Estimated by a model fitted to DFT

At the estimated r²SCAN+rVV10 level, Zr3AlN (001) [Cmcm]/RbLaS2 (10-14) [R-3m] (remark: this method failed a lab check: work of separation) shows a work of separation (WoS) of 1.06 J/m^2.
At the estimated r²SCAN+rVV10 level, Im-3m K(110) on Pm-3n Nb3Ge(110) shows a work of separation (WoS) of 1.17 J/m^2.
According to estimated r²SCAN+rVV10, Na (110) in contact with MgB-terminated MgB2 (10−14) (remark: this method has passed no lab check, and failed one on pairs that react) has an interfacial cleavage energy of 1.06 J/m^2.
At the estimated r²SCAN+rVV10 level, TaN (10-10) [P-62m]/Ba2BiSbO6 (10-11) [R-3] (remark: this method failed a lab check: work of separation) shows a work of separation (WoS) of 3.08 J/m^2.